Machine-learning estimates, not calculations

TiO2 (P42/mnm), Mn migration by the interstitial mechanism, rutile, charge +3 by surrogate HSE06 => kinetic barrier to long-range diffusion 0.87 eV